Values estimated by a neural network for real and hypothetical materials.

With ML-r²SCAN+rVV10, we obtain for Ti2O3(0001) (R-3c)/Ta2C(0001) (P-3m1), lattice match 2 (remark: this method failed a lab check) a work of separation (WoS) of 3.08 J m-2.
Calculations on S vacancy in GaS (P-6m2) with ML-r²SCAN+rVV10 with HSE06 band edges (remark: further charges may be stable) yield a transition level ε(1−/0) measured from the VBM of 1.70 eV.
Calculations on YOF(101) surface (P42/mmc, no. 131) with ML-GGA-PBEsol yield an ionization potential of 6.13 eV.
Calculations on Tl10Ga4Co3O23 (R-3m, no. 166) with ML-r²SCAN yield a predicted band gap of 0.00 eV.